These calculated values have been blurred a little, so none is exact.

If approximate r2SCAN (Ansatz, on a learned potential's structure, mesh ang: 32) is used for a Σ5(310) grain boundary in Mo with O for its tight atom, the resulting segregation energy normalised per defect is about -2.58 eV.
If approximate r2SCAN (Ansatz, on a learned potential's structure, mesh ang: 32) is used for a Σ11(113) grain boundary in Ir with H in hole 1, the resulting segregation energy normalised per defect is about -0.20 eV.
At the approximate DFT (r2SCAN) level, the segregation energy normalised per defect for the Mo Σ9(221) GB with interstitial S at site 1 is about -2.8 eV.
Applied to a Σ7 (111) twist boundary in copper with the atom at its largest-volume site removed, approximate r2SCAN (Ansatz, relaxing) gives the segregation energy normalised per defect as -0.5 eV.
What does approximate DFT (r2SCAN) give for the segregation energy normalised per defect of a Σ5(210) boundary in rhodium with S occupying interstice 1 and Si replacing the tightly packed host atom? about -1.03 eV.
We report the approximate DFT (r2SCAN) segregation energy normalised per defect for a Σ19(331) grain boundary in rhodium with interstitial hydrogen at site 2 and chlorine replacing the host atom at the spacious site as about -1.13 eV.
Our approximate r2SCAN (VASP, on a learned potential's structure, cutoff ev: 450, mesh ang: 32, semicore: True) estimate of the segregation energy normalised per defect for a Σ19(331) grain boundary in rhodium with interstitial sulfur at site 1 and nitrogen replacing the host atom at the spacious site is about -1.29 eV.
Density functional theory with approximate r2SCAN (Ansatz, on a learned potential's structure, coarse mesh) puts the segregation energy normalised per defect for a Σ11(332) grain boundary in Mo (second structure) with S at interstitial site 1 at -3.53 eV.
Going by approximate r2SCAN (VASP, on a learned potential's structure, coarse mesh), the segregation energy normalised per defect for a Σ9(114) grain boundary in Mo with O in hole 1 and C in hole 3 should be -1.80 eV.
Property: segregation energy normalised per defect; system: a (10-11) grain boundary in Ru with C in hole 3 and C for its tight atom; approximate r2SCAN (Ansatz, relaxing) value: -0.8 eV.
Checked the approximate r2SCAN (Ansatz, relaxing) segregation energy normalised per defect for the C-segregated Σ11(113) GB of Cu (2× cell, interstitial position 1) and got -0.78 eV.
We consider a Σ5(310) grain boundary in Co, second form, with H in hole 1 and Si in hole 2 and Si in hole 3 and F for its roomy atom, for which the approximate DFT (r2SCAN) segregation energy normalised per defect is about -0.38 eV.
The approximate LDA (VASP, on a learned potential's structure) number for the segregation energy normalised per defect of a Σ19(116) grain boundary in Cu with C in hole 1 and C in hole 3 and C for its roomy atom, in a 2-fold cell is -0.72 eV.
